Machine-learning estimates, not calculations

surrogate r2SCAN+rVV10 predicts that Nb2Se3 (10-1) (P2_1/m) on Sr4As2O (001) (I4/mmm) (remark: this method failed a lab check: work of separation) has a W_sep of 0.66 J/m2.